Estimates, from a fitted model

# ML-estimated resistivity [μΩ cm]; ML-estimated hardness [gigapascals]; ML-estimated thermal conductivity [W/(cm K)]; ML-estimated modulus of rigidity [gigapascals]; ML-estimated formation enthalpy [eV per atom]
PdIrO₂ (R-3m), 11 8.3 0.9 66 -0.65
AsNbPd, 270 4.91 0.036 55 -0.57
Y₃Ga, 130 1.70 0.056 29.5 -0.43
PrRh₄Si, 48 6.6 0.18 72 -0.71
Te3Bi14, 130 0.290 0.0078 15.0 -0.08
ZrNb₂InC₃, 63 7.7 0.17 111 -0.65
Tb₀.₆Ti₀.₄, 150 1.50 0.033 22.1 -0.07
Hf₀.₀₅Ti₀.₉₅, 57 2.22 0.18 45.4 -0.03
NaAl0.98Ga0.02Ge, 1100 2.48 0.029 21.6 -0.28
PtGe₃N, 90 6.8 0.12 53 -0.17
Eu₂Bi₃, 140 1.45 0.060 18.9 -0.86
CaCu₈Si₄, 21 8.2 0.38 59 -0.20
Dy₄Ru₂InGe₄ (C2/m), 160 5.5 0.037 54 -0.81
Li₂PrB₂N, 61 10.5 0.09 77 -0.73
Ho2BiS2, 58 2.24 0.15 26.1 -1.85
Tm2Co3Si5, 90 9.1 0.12 84 -0.72
NaSr, 21 0.277 0.37 3.95 -0.02
MgPd₂Au, 5.9 2.56 1.3 46.3 -0.52
CaCo₂BiAs₃, 90 4.76 0.09 43.5 -0.46
BaCoGe3, 47 4.12 0.18 42.1 -0.44
MnSiP, 90 10.1 0.13 107 -0.42
Ni₂Ge (P6₃/mmc), 35 3.67 0.24 48.1 -0.30
CoNi₁.₈Pd₀.₂S₄, 450 4.04 0.053 40.3 -0.48
HfNiTaCrN₄, 130 14.5 0.062 132 -1.06
Ta0.9Nb0.1SiAs, 130 8.0 0.11 107 -0.57
YbCuO, 74 5.9 0.025 43.9 -1.91
NbPt₃Ga, 90 5.2 0.09 76 -0.68
CaCr2As2 (I4/mmm), 52 3.83 0.18 30.3 -0.60
Y₀.₇Zr₀.₃, 90 0.90 0.078 25.5 -0.06
PrRh₂B₂O, 90 12.1 0.12 80 -1.25
Ti₃Al₀.₉₅Ga₀.₀₅ (P6₃/mmc), 100 6.3 0.08 58 -0.27
Sn₄₁Au₈, 32 1.03 0.24 14.9 -0.07